Values estimated by a neural network for materials that may not exist (not calculations):

ML-DFT (PBEsol) run on tetragonal Sr3CaGa [P4_2/mnm], (100) face finished: surface energy = 0.48 J/m²